Q: What does ML-r2SCAN give for the (111) surface of Ag2ZnF4 in Pbam?
A: The ionization energy is 6.46 eV.

Q: What does ML-r2SCAN give for a Na$_4$Fe$_5$Te$_4$Se$_2$(001) slab in Amm2, no. 38?
A: The ionization energy is 3.17 eV.

Q: What does ML-r2SCAN+rVV10 give for a CoSe(101) slab in P4$_2$/mmc, no. 131?
A: The ionization energy is 5.23 eV.

Q: What does ML-r2SCAN give for a Mg$_2$ZnO$_3$(10$\bar{1}$2) slab in P$\bar{3}$m1, no. 164?
A: The ionization energy is 5.25 eV.

Task: estimate the ML-r2SCAN+rVV10 result for an ordered Hg$_3$CdBr$_{1.5}$Cl$_{3.5}$(010) slab in Cm, no. 8.
Answer: ionization energy 6.86 eV

Q: What does ML-r2SCAN+rVV10 give for the (010) surface of GaGeAs in Imm2?
A: The ionization energy is 4.86 eV.

Q: What does ML-r2SCAN give for the (100) surface of RhTaO4 in I41md?
A: The ionization energy is 6.29 eV.

Q: What does ML-r2SCAN give for the (100) surface of Ca3Al2Ge3O12 in Ia-3d?
A: The ionization energy is 5.96 eV.

Q: What does ML-r2SCAN+rVV10 give for the (001) surface of MnTe2Cl12 in P-1?
A: The ionization energy is 7.30 eV.

Q: What does ML-r2SCAN give for a Bi$_2$GaRuO$_6$(21$\bar{1}$) slab in P2$_1$/c, no. 14?
A: The ionization energy is 4.42 eV.

Task: estimate the ML-r2SCAN+rVV10 result for an YAgSn$_2$S$_4$(20$\bar{1}$) slab in P2/m, no. 10.
Answer: ionization energy 4.63 eV

Task: estimate the ML-r2SCAN result for a TiSi$_{39}$C$_{40}$(010) slab in Cm, no. 8.
Answer: ionization energy 5.50 eV

Task: estimate the ML-r2SCAN result for an ordered MgGe$_{0.5}$Si$_{0.5}$N$_2$(102) slab in I$\bar{4}$2m, no. 121.
Answer: ionization energy 4.91 eV

Task: estimate the ML-r2SCAN result for a V$_2$TeO$_8$(100) slab in P2$_1$/c, no. 14.
Answer: ionization energy 8.87 eV

Q: What does ML-r2SCAN give for a Be$_6$Ga$_2$Se$_9$(100) slab in P$\bar{4}$n2, no. 118?
A: The ionization energy is 6.12 eV.

Task: estimate the ML-r2SCAN+rVV10 result for a Cs$_2$SiF$_6$(110) slab in Fm$\bar{3}$m, no. 225.
Answer: ionization energy 8.40 eV